Estimated by a model fitted to DFT

compound; method; work of separation [J/m²]
Cmcm NiB(111) on Fm-3m Au(110); ML-r2SCAN+rVV10; 2.54
tetragonal TiAl(101)/cubic TiIr₃(111); ML-r2SCAN+rVV10; 5.52